Predictions of a model fitted to DFT (not simulated directly):

Crystal  Method  Density [g/cm³]
amorphous SiScLaOxNy (Si:Sc:La = 51:41:8, O:N = 73:27)  an ML model of a learned potential  3.5
non-crystalline Ga$_7$Si$_3$As$_{47}$Se$_{43}$ (at.%)  an ML model of a learned potential  4.3
amorphous Al73Sr27 oxynitride with 37% N  an ML model of a learned potential  3.5
amorphous AlOxNy (O:N = 83:17)  an ML model of a learned potential  3.0
amorphous Si0.53Ta0.24La0.14Al0.09O2.005  an ML model of a learned potential  4.1
amorphous Si52Ta35Y13 oxynitride with 40% N  an ML model of a learned potential  5.2
amorphous Si0.77Sc0.23O1.885  an ML model of a learned potential  2.4
amorphous SrSiOxNy (Sr:Si = 67:33, O:N = 83:17)  an ML model of a learned potential  4.0
amorphous SiTaAlOxNy (Si:Ta:Al = 63:25:12, O:N = 81:19)  an ML model of a learned potential  3.8
amorphous Ta50Si42Y8 oxide  an ML model of a learned potential  4.9
amorphous Ge31Ga9Te51Se9  an ML model of a learned potential  5.2
amorphous Si0.48Sb0.14Se0.07S0.31  an ML model of a learned potential  3.1
amorphous La62Al15Mo12Se11 oxide  an ML model of a learned potential  5.4
amorphous Mg70Al21Ti5Si4 oxide  an ML model of a learned potential  3.0
amorphous As41Se51S8  an ML model of a learned potential  4.1
amorphous Ga0.13Ge0.12Se0.75  an ML model of a learned potential  4.2